Surrogate-model predictions

We ran ML-estimated hybrid DFT (HSE06) on the C-Na pair (C_O–Naᵢ) in orthorhombic HfO₂ in No. 29 (remark: shallow levels aren't counted) and found that its transition level below conduction band (-1/-3) is 0.19 eV.

When Ti on C's site next to interstitial C in 4H-SiC in P63mc is calculated with surrogate hybrid DFT (HSE06) (remark: shallow levels aren't counted), the transition level below conduction band (+1/0) is 1.51 eV.

We ran ML-hybrid DFT (HSE06) on the Bi-K pair (Bi_Ge–Kᵢ) in Ge-I (remark: shallow levels aren't counted) and found that its transition level below conduction band (+2/0) is 0.13 eV.

We ran ML-hybrid DFT (HSE06) on the Hf-Sc pair (Hf_Ti–Sc_Ti) in anatase (TiO₂) (remark: shallow levels aren't counted) and found that its transition level below conduction band (+1/0) is 2.89 eV.